# Values estimated by a neural network for materials that may not exist

ML-r²SCAN+U run on Ni₂SnF₈ (Fmm2, #42) finished: electron effective mass = 0.6 m_e
ML-r²SCAN+U run on MgSn₂Fe₂(PO₄)₄ (Pm, #6) finished: electron effective mass = 3 m_e
ML-r²SCAN+rVV10 run on P₂OSe₂ (P1̄, #2) finished: electron effective mass = 0.7 m_e
ML-r²SCAN+rVV10 run on K₂TlNaCl₄ (P2/m, #10) finished: electron effective mass = 0.7 m_e